Machine-learning estimates, not calculations

Calculations on a film of cubic Al(110) on cubic Cu3Au(100) with estimated r2SCAN+rVV10 yield a work of separation of 2.96 J/m².
With estimated r2SCAN+rVV10, we obtain for Zr(0001)/valentinite-type Sb2O3(100) (remark: this method failed a lab check: a work of adhesion's change between two substrates) a work of separation of 1.36 J/m².